Machine-learning estimates, not calculations

face-centered cubic Pt(100)/tetragonal Si3Ge(210) [diamond structure (310)] stack; estimated r2SCAN+rVV10 (remark: this method failed a lab check: work of separation); work per unit area to separate the interface into two free surfaces: 4.66 J/m²
hexagonal LiPd(0001)/pyrite-type PdSb2(100) stack; estimated r2SCAN+rVV10; work per unit area to separate the interface into two free surfaces: 2.03 J/m²
cubic Co2MnGa(100)/orthorhombic TlF(001) stack; estimated r2SCAN+rVV10 (remark: this method failed a lab check: work of separation); work per unit area to separate the interface into two free surfaces: 1.04 J/m²
bct In(101)/tetragonal Ba2HfS4(110) stack; estimated r2SCAN+rVV10 (remark: this method failed a lab check: work of separation); work per unit area to separate the interface into two free surfaces: 0.49 J/m²
orthorhombic Rb2P3(001)/tetragonal Bi2O2Se(101) stack; estimated r2SCAN+rVV10; work per unit area to separate the interface into two free surfaces: 0.5 J/m²
monoclinic Ni5Ge3(100)/cubic ScSb(100) stack; estimated r2SCAN+rVV10; work per unit area to separate the interface into two free surfaces: 2.05 J/m²
tetragonal Y2BiO2(001)/MAX-phase Ti2GaN(10-11) stack; estimated r2SCAN+rVV10; work per unit area to separate the interface into two free surfaces: 2.01 J/m²
P-62m TaN(10-10) on I4/mmm KAgO(110); estimated r2SCAN+rVV10 (remark: this method failed a lab check: work of separation); work per unit area to separate the interface into two free surfaces: 3.15 J/m²
hexagonal AuSn(0001)/hexagonal PtSb(10-10) stack; estimated r2SCAN+rVV10; work per unit area to separate the interface into two free surfaces: 1.5 J/m²
CsCl-type TiTc(111)/hexagonal YCu5(0001) stack; estimated r2SCAN+rVV10; work per unit area to separate the interface into two free surfaces: 3.47 J/m²
I4/mmm Na4OI2(001) on Cmcm CsCuO(100); estimated r2SCAN+rVV10; work per unit area to separate the interface into two free surfaces: 0.27 J/m²
Sn(100) coating on Sr2TiO4(001); estimated r2SCAN+rVV10 (remark: this method failed a lab check: a work of adhesion's change between two substrates); reversible work per unit area to separate the interface into two free surfaces: 0.66 J/m²
rhombohedral KSmS2(0001)/trigonal MgCl2(0001) stack; estimated r2SCAN+rVV10; work per unit area to separate the interface into two free surfaces: 0.17 J/m²
Fm-3m Pt(100) on Ia-3 La2O3(110); estimated r2SCAN+rVV10 (remark: this method failed a lab check: work of separation); work per unit area to separate the interface into two free surfaces: 1.44 J/m²
face-centered cubic Rh(111)/orthorhombic SrCaSi(001) stack; estimated r2SCAN+rVV10 (remark: this method failed a lab check: work of separation); work per unit area to separate the interface into two free surfaces: 2.93 J/m²
orthorhombic CaSO4(100)/trigonal HfS2(0001) stack; estimated r2SCAN+rVV10; work per unit area to separate the interface into two free surfaces: 0.25 J/m²
cubic FeNi3(100)/M-LiTa3O8(110) stack; estimated r2SCAN+rVV10 (remark: this method failed a lab check: work of separation); work per unit area to separate the interface into two free surfaces: 1.49 J/m²
face-centered cubic Pb(100)/tetragonal Zr3GeO8(001) stack; estimated r2SCAN+rVV10 (remark: this method failed a lab check: work of separation); work per unit area to separate the interface into two free surfaces: 0.51 J/m²
P6/mmm LaGa2(10-12) on Im-3m Ra(110); estimated r2SCAN+rVV10; work per unit area to separate the interface into two free surfaces: 1.42 J/m²
tetragonal WSi2(001)/cubic LaZn(100) stack; estimated r2SCAN+rVV10; work per unit area to separate the interface into two free surfaces: 3.34 J/m²
tetragonal Zr2Ni(101)/monoclinic BaBiO3(010) stack; estimated r2SCAN+rVV10 (remark: this method failed a lab check: work of separation); work per unit area to separate the interface into two free surfaces: 4.34 J/m²
Pm-3m Sc3InN(100) on P63/mmc CuAlO2(10-10); estimated r2SCAN+rVV10 (remark: this method failed a lab check: work of separation); work per unit area to separate the interface into two free surfaces: 1.6 J/m²
Pm-3m LaPb3(111) on P63/mmc PdTe(0001); estimated r2SCAN+rVV10; work per unit area to separate the interface into two free surfaces: 1.85 J/m²
orthorhombic Ti3B4(001)/orthorhombic ScAlN2(010) [wurtzite (10-10)] stack; estimated r2SCAN+rVV10 (remark: this method failed a lab check: work of separation); work per unit area to separate the interface into two free surfaces: 1.98 J/m²
fluorite-type DyH2(111)/hexagonal WC(10-11) stack; estimated r2SCAN+rVV10; work per unit area to separate the interface into two free surfaces: 2.72 J/m²
Ir(111) coating on AlN(11−20); estimated r2SCAN+rVV10 (remark: this method failed its lab check); reversible work per unit area to separate the interface into two free surfaces: 2.4 J/m²
rhombohedral NiS(10-11)/hexagonal MoP(10-11) stack; estimated r2SCAN+rVV10; work per unit area to separate the interface into two free surfaces: 2.53 J/m²
orthorhombic PtSi(011)/cubic MgAg(100) stack; estimated r2SCAN+rVV10; work per unit area to separate the interface into two free surfaces: 2.1 J/m²
Pm-3m TiRu(100) on Fm-3m SrS(100); estimated r2SCAN+rVV10 (remark: this method failed a lab check: work of separation); work per unit area to separate the interface into two free surfaces: 1.56 J/m²
cubic Yb(110)/CsCl-type TiTc(110) stack; estimated r2SCAN+rVV10; work per unit area to separate the interface into two free surfaces: 2.07 J/m²
hexagonal Zr(0001)/cubic LaSn3(110) stack; estimated r2SCAN+rVV10; work per unit area to separate the interface into two free surfaces: 2.68 J/m²
Fm-3m Ag(111) on P-6m2 LiPd(10-11); estimated r2SCAN+rVV10; work per unit area to separate the interface into two free surfaces: 2.28 J/m²